ML-r2SCAN+rVV10 and r2SCAN predicts that GaIn<sub>2</sub>AlS<sub>6</sub> (space group #2) has a total infrared intensity of 3855 km/mol.
ML-r2SCAN gives Nd<sub>3</sub>Si<sub>2</sub>S<sub>8</sub>I (space group #15) a total infrared intensity of 5904 km/mol.
ML-r2SCAN gives orthorhombic dicalcium stannide a total infrared intensity of 974 km/mol.
ML-r2SCAN+U and HSE06 predicts that Fe<sub>2</sub>La<sub>2</sub>BaO<sub>7</sub> (space group #107) has a total infrared intensity of 13076 km/mol.
ML-r2SCAN+rVV10 and r2SCAN gives ZnCa<sub>2</sub>SbAs (space group #11) a total infrared intensity of 1570 km/mol.
ML-r2SCAN gives SrBa<sub>3</sub>F<sub>8</sub> (space group #139) a total infrared intensity of 2655 km/mol.
ML-r2SCAN gives Mg4Se3S (space group Pm-3m) a total infrared intensity of 3845 km/mol.
ML-r2SCAN and PBEsol+U gives Mg16MnSn3Se20 (space group P-1) a total infrared intensity of 12242 km/mol.
ML-r2SCAN predicts that TaLaSr<sub>2</sub>N<sub>4</sub> (space group #31) has a total infrared intensity of 8575 km/mol.
ML-r2SCAN gives Rb<sub>3</sub>AlC<sub>6</sub>N<sub>6</sub> (space group #14) a total infrared intensity of 2056 km/mol.
ML-r2SCAN and HSE06 predicts that Al<sub>4</sub>Hf<sub>3</sub>Lu<sub>2</sub>Se<sub>15</sub> (space group #62) has a total infrared intensity of 6563 km/mol.
ML-r2SCAN predicts that Ba9Sc2Si6O24 (space group R-3) has a total infrared intensity of 31382 km/mol.
ML-r2SCAN and HSE06 gives La<sub>3</sub>Gd<sub>5</sub>O<sub>12</sub> (space group #24) a total infrared intensity of 17230 km/mol.
ML-r2SCAN+U and PBEsol+U gives Si3O6I (space group R-3m) a total infrared intensity of 9938 km/mol.
ML-r2SCAN gives TiBaGe<sub>3</sub>O<sub>9</sub> (space group #53) a total infrared intensity of 12686 km/mol.
ML-r2SCAN gives V<sub>4</sub>Bi<sub>6</sub>CaO<sub>20</sub> (space group #2) a total infrared intensity of 34784 km/mol.
ML-r2SCAN predicts that cesium tetrafluorobromate (CsBrF<sub>4</sub>) (space group #71) has a total infrared intensity of 1596 km/mol.
ML-r2SCAN+U predicts that rhombohedral MgCuO2 (space group R-3m, no. 166) has a total infrared intensity of 2178 km/mol.
ML-r2SCAN gives Sb<sub>4</sub>Ta<sub>2</sub>O<sub>11</sub> (space group #2) a total infrared intensity of 26121 km/mol.
ML-r2SCAN+rVV10 and r2SCAN predicts that FeGeS<sub>3</sub> (space group #12) has a total infrared intensity of 1111 km/mol.
ML-r2SCAN+U and HSE06 predicts that CPO<sub>4</sub> (space group #13) has a total infrared intensity of 6154 km/mol.
ML-r2SCAN gives TiTa(PO4)3 (space group R3c) a total infrared intensity of 29305 km/mol.
ML-r2SCAN+rVV10 and r2SCAN gives antimony telluride (Sb<sub>2</sub>Te<sub>3</sub>) (space group #12) a total infrared intensity of 2767 km/mol.
ML-r2SCAN gives rubidium selenate (Rb<sub>2</sub>SeO<sub>4</sub>) (space group #62) a total infrared intensity of 1944 km/mol.
ML-PBEsol+U predicts that MgMoO4 (space group P-1) has a total infrared intensity of 4227 km/mol.
ML-r2SCAN+U and HSE06 predicts that MnAgKO<sub>2</sub> (space group #12) has a total infrared intensity of 1960 km/mol.
ML-r2SCAN gives Cu<sub>2</sub>GeO<sub>4</sub> (space group #62) a total infrared intensity of 3411 km/mol.
ML-r2SCAN+rVV10 and r2SCAN predicts that BiY<sub>3</sub>TeSe<sub>5</sub> (space group #46) has a total infrared intensity of 3822 km/mol.
ML-r2SCAN+rVV10 and r2SCAN predicts that Al<sub>2</sub>AuAgTe<sub>4</sub> (space group #82) has a total infrared intensity of 1692 km/mol.
ML-r2SCAN gives Ga<sub>2</sub>Sr<sub>3</sub>O<sub>6</sub> (space group #139) a total infrared intensity of 7010 km/mol.
ML-r2SCAN predicts that CaS<sub>2</sub>O<sub>5</sub> (space group #60) has a total infrared intensity of 4472 km/mol.